## BaLaGe2IrPd4Au [P4/nmm]
ML-r2SCAN results
average sound speed v_avg: 1.9 km s⁻¹

## BaCrCoP2 [I-4m2]
ML-r2SCAN results
average sound speed v_avg: 3.2 km s⁻¹

## CaThB4 [I4]
ML-r2SCAN results
average sound speed v_avg: 4.3 km s⁻¹

## Sc2CuZn [Fm-3m]
ML-r2SCAN results
average sound speed v_avg: 3.3 km s⁻¹

## YRhIrO6 [P-31c]
ML-r2SCAN results
average sound speed v_avg: 3.3 km s⁻¹

## Ge6PSe2S3 [I4/mmm]
ML-r2SCAN results
average sound speed v_avg: 2.8 km s⁻¹

## Al4Cd2Cu3Ni3 [P4/mmm]
ML-r2SCAN results
average sound speed v_avg: 3.0 km s⁻¹

## TiRh6Al5 [Cmmm]
ML-r2SCAN results
average sound speed v_avg: 3.7 km s⁻¹

## ScMg2Al3 [P6/mmm]
ML-r2SCAN results
average sound speed v_avg: 4.7 km s⁻¹

## Ni2P3 [P63/mmc]
ML-r2SCAN results
average sound speed v_avg: 4.1 km s⁻¹

## Ru2RhSi [F-43m]
ML-r2SCAN results
average sound speed v_avg: 3.5 km s⁻¹

## MgSc2Al13Pd12 [P63mc]
ML-r2SCAN results
average sound speed v_avg: 3.2 km s⁻¹

## NaSr3SbO6 [R-3c]
ML-r2SCAN results
average sound speed v_avg: 3.7 km s⁻¹

## Sc8S [P-62m]
ML-r2SCAN results
average sound speed v_avg: 4.0 km s⁻¹

## Sc2AgAl3 [P-6m2]
ML-r2SCAN results
average sound speed v_avg: 4.3 km s⁻¹

## Ag2CdSiTe4 [Pmn21]
ML-r2SCAN results
average sound speed v_avg: 1.7 km s⁻¹